Surrogate-model predictions

| formula | method | remark | result |
|---|---|---|---|
| tetragonal barium titanate (110) with an orthorhombic BaAu2P4 (001) overlayer | ML-r²SCAN+rVV10 | - | work per unit area to separate the interface into two free surfaces 0.82 J/m^2 |
| rhodium (111)/Al-terminated 312 MAX-type titanium aluminum carbide 312 (0001) interface | ML-r²SCAN+rVV10 | this method has passed no lab check, and failed one on pairs that react | reversible work per unit area to separate the interface into two free surfaces 4.95 J/m^2 |
| Zr(0001) on In2O3(11−20) (corundum structure) | ML-r²SCAN+rVV10 | this method failed a lab check: a work of adhesion's change between two substrates | reversible work per unit area to separate the interface into two free surfaces 5.1 J/m^2 |
| silver (001)/rock salt-type niobium carbide (001) interface | ML-r²SCAN+rVV10 | this method has passed no lab check, and failed one on pairs that react | reversible work per unit area to separate the interface into two free surfaces 1.66 J/m^2 |
| Fm-3m BaTe(100) on I-42m Zr3GeO8(001) | ML-r²SCAN+rVV10 | - | work per unit area to separate the interface into two free surfaces 0.81 J/m^2 |
| orthorhombic barium carbonate (100) with a trigonal dititanium oxide (01-11) overlayer | ML-r²SCAN+rVV10 | this method failed a lab check: work of separation | work per unit area to separate the interface into two free surfaces 1.19 J/m^2 |
| monoclinic tantalum ditelluride (20-1) with a cubic TbZn (100) overlayer | ML-r²SCAN+rVV10 | - | work per unit area to separate the interface into two free surfaces 1.98 J/m^2 |
| cubic FeNi3 (100) with a cubic ZrMo2 (100) overlayer | ML-r²SCAN+rVV10 | - | work per unit area to separate the interface into two free surfaces 4.67 J/m^2 |
| orthorhombic palladium tetrafluoride (010) with a tetragonal cobalt distannide (110) overlayer | ML-r²SCAN+rVV10 | this method failed a lab check: work of separation | work per unit area to separate the interface into two free surfaces 4.52 J/m^2 |
| orthorhombic zinc monoantimonide (100) with an orthorhombic cobalt monoboride (210) overlayer | ML-r²SCAN+rVV10 | this method failed a lab check: work of separation | work per unit area to separate the interface into two free surfaces 1.87 J/m^2 |
| cubic zinc thioaluminate (110) with a cubic ScPt3 (110) overlayer | ML-r²SCAN+rVV10 | this method failed a lab check: work of separation | work per unit area to separate the interface into two free surfaces 1.77 J/m^2 |
| tetragonal dizirconium silicide (101) with a cubic terbium monotelluride (100) overlayer | ML-r²SCAN+rVV10 | - | work per unit area to separate the interface into two free surfaces 1.61 J/m^2 |
| tetragonal titanium trialuminide (001) with a cubic potassium (100) overlayer | ML-r²SCAN+rVV10 | - | work per unit area to separate the interface into two free surfaces 0.93 J/m^2 |
| P4/mmm MnIr(112) on Pnma YScO3(100) | ML-r²SCAN+rVV10 | this method failed a lab check: work of separation | work per unit area to separate the interface into two free surfaces 2.09 J/m^2 |
| rhombohedral B13C2 (01-12) with a hexagonal molybdenum monocarbide (11-20) overlayer | ML-r²SCAN+rVV10 | - | work per unit area to separate the interface into two free surfaces 5.03 J/m^2 |
| tetragonal molybdenum monoboride (001) with an orthorhombic SrSn (010) overlayer | ML-r²SCAN+rVV10 | - | work per unit area to separate the interface into two free surfaces 1.5 J/m^2 |
| orthorhombic lanthanum rhodate (110) with a rhombohedral chromia (01-12) overlayer | ML-r²SCAN+rVV10 | - | work per unit area to separate the interface into two free surfaces 2.12 J/m^2 |
| orthorhombic AlInN2 (010) [wurtzite (10-10)] with a 4H silicon carbide (11-20) overlayer | ML-r²SCAN+rVV10 | - | work per unit area to separate the interface into two free surfaces 2.68 J/m^2 |
| cubic rhodium (111) with a cubic hafnium nitride (100) overlayer | ML-r²SCAN+rVV10 | - | work per unit area to separate the interface into two free surfaces 3.96 J/m^2 |
| Ag(001) on HfO2(110) (polar orthorhombic hafnia structure) | ML-r²SCAN+rVV10 | this method failed a lab check: a work of adhesion's change between two substrates | reversible work per unit area to separate the interface into two free surfaces 1.02 J/m^2 |
| P63/mmc Nb2GaC(0001) on I4/mmm Ca4As2O(001) | ML-r²SCAN+rVV10 | this method failed a lab check: work of separation | work per unit area to separate the interface into two free surfaces 1.58 J/m^2 |
| trigonal SrMg2As2 (10-11) with a tetragonal barium hydride chloride (001) overlayer | ML-r²SCAN+rVV10 | - | work per unit area to separate the interface into two free surfaces 0.44 J/m^2 |
| cubic cobalt aluminate (110) with a cubic nickel disilicide (111) overlayer | ML-r²SCAN+rVV10 | this method failed a lab check: work of separation | work per unit area to separate the interface into two free surfaces 1.46 J/m^2 |
| hafnium (0001)/rock salt-type magnesium oxide (110) interface | ML-r²SCAN+rVV10 | this method failed a lab check: a work of adhesion's change between two substrates | reversible work per unit area to separate the interface into two free surfaces 2.3 J/m^2 |